Approximate values from a learned model for real and hypothetical materials.

crystal  symmetry  case  method  electron affinity [eV]
La3TeO7  Cmcm  (001) surface, from the bulk band edges  ML-r2SCAN meta-GGA  3.20
In3AsS6  P21/m  (001) surface, from the bulk band edges  ML-HSE06 hybrid DFT  4.64